Rough figures, taken from calculations and perturbed at random

When the vacancy–gallium complex (V_N–Ga_Al) in wurtzite AlN in P63mc is calculated with approximate DFT-HSE06, the binding energy (positive if they attract) (Ga_Al(0) + v_N(+3) → Ga_Al–v_N(+3)) is 0.71 eV.

When C on Si's site next to N on C's site in 4H-SiC in P63mc is calculated with approximate DFT-HSE06, the binding energy (positive if they attract) (C_Si(0) + N_C(+1) → C_Si–N_C(+1)) is 0.04 eV.

We ran approximate DFT-HSE06 on the nickel–indium complex (Ni_i–In_Si) in diamond cubic Si and found that its binding energy (positive if they attract) (In_Si(0) + Ni_i(0) → In_Si–Ni_i(0)) is 1.04 eV.

When Al on Hf's site next to Mg on Hf's site in monoclinic HfO2 in P21/c is calculated with approximate DFT-HSE06 (remark: the host may rearrange around Al_Hf–Mg_Hf(0)), the binding energy (positive if they attract) (between neutral defects) is 0.78 eV.

When C on O's site next to Ga on Si's site in α-quartz SiO2 in P3221 is calculated with approximate DFT-HSE06 (remark: C_O–Ga_Si(+1) has rearranged away from the named sites; C_O–Ga_Si can rearrange into a lower defect), the binding energy (positive if they attract) (C_O(+2) + Ga_Si(-1) → C_O–Ga_Si(+1)) is 3.94 eV.

When the silicon–nitrogen complex (Si_Zr–N_O) in baddeleyite (ZrO2) is calculated with approximate DFT-HSE06 (remark: N_O–Si_Zr(+5) can rearrange into a lower defect; N_O–Si_Zr(+5) may not be converged), the binding energy (positive if they attract) (N_O(+5) + Si_Zr(0) → N_O–Si_Zr(+5)) is 2.02 eV.

We ran approximate DFT-HSE06 on the oxygen–silicon complex (O_i–Si_N) in β-Si3N4 (remark: Si_N–O_i(+3) can rearrange into a lower defect; the host may rearrange around Si_N–O_i(+3); Si_N–O_i can rearrange into a lower defect) and found that its binding energy (positive if they attract) (Si_N(+2) + O_i(+1) → Si_N–O_i(+3)) is 4.77 eV.

When Mo on In's site next to Sn on In's site in bixbyite In2O3 in Ia-3 is calculated with approximate DFT-HSE06, the binding energy (positive if they attract) (Mo_In(+1) + Sn_In(+1) → Mo_In–Sn_In(+2)) is -0.29 eV.